At the ML-r²SCAN+rVV10 with HSE06 band edges level, interstitial Se in Cd4Se3Te (Pmn21) (in the growth that favours it most) (remark: further charges may be stable) shows an E_f(q = -1, EF = E_VBM) of 3.53 eV.